Surrogate-model predictions

Pnma Bi2S3(100) on P63/m Si3N4(10-10) was studied in ML-r2SCAN+rVV10, where its interfacial work of separation equals 0.94 J/m2.